Machine-learning estimates for possibly hypothetical materials (not simulated directly)

Crystal  Space group  Method  Mean linear thermal expansion at 300 K by r2SCAN [10⁻⁶/K]
ScBeB3O7  Pc  ML-r2SCAN, quasi-harmonic to first order  5.1